ML estimates for real and hypothetical materials:

| Formula | Space group | System | Functional | Remark | Result |
|---|---|---|---|---|---|
| amorphous Ta0.48Ni0.29Si0.23 | - | - | ML-DFT (r2SCAN) | a learned potential made the glass | density 12.54 g/cm³ |
| Ba-Cu-Ga-In compound Ba2CuGa3In4 | P-4m2, #115 | single Cu ↔ Ga site swap, charge: 0 | ML-DFT (r2SCAN) | - | energy to exchange two nearby atoms -0.08 eV |
| LiNa2Si3Sm9Te21 | C2/c, #15 | - | ML-DFT (r2SCAN) | - | electronic permittivity 8.6 |
| stack with a mixed oxide of yttrium (75%) and titanium (25%) between amorphous SiO2 and amorphous HfO2 | - | - | ML-DFT (r2SCAN) | a learned potential made the glass; this method failed a lab check; the HfO2 is largely crystalline | threshold shift -0.276 V |
| Ir(111) on LaAlO3(10−10) (rhombohedral perovskite structure) | - | - | ML-r2SCAN+rVV10 | this method failed a lab check | work of separation 1.10 J/m² |
| ClH15N10 | P63/mmc, #194 | - | ML-r2SCAN+rVV10 | - | formation energy -0.29 eV/atom |
| As7O20Ta | P4/n, #85 | - | ML-r2SCAN+rVV10 | without LO-TO splitting | highest zone-center phonon 1019 cm-1 |
| CaGa2O6Si | C2/c, #15 | - | ML-hybrid DFT (HSE06) | - | electronic permittivity 2.90 |
| U-Ni-In compound U2Ni2In | P4/mbm, #127 | - | ML-PBEsol + spin-orbit coupling | - | resistivity at 300 K 125 μΩ cm |
| crystalline CaN on amorphous Al2O3 with 2 O/nm² between them | - | - | ML-DFT (r2SCAN) | a learned potential made the glass; this method failed a lab check | effective work function 3.53 eV |
| amorphous Ge0.11Sb0.59Te0.3 | - | - | ML-r2SCAN+rVV10 | a learned potential made the glass | Young's modulus 28.1 GPa |
| La-Rh-Au-Pt compound La6RhAu2Pt | R3, #146 | - | ML-DFT (r2SCAN) | - | bulk modulus 47.1 GPa |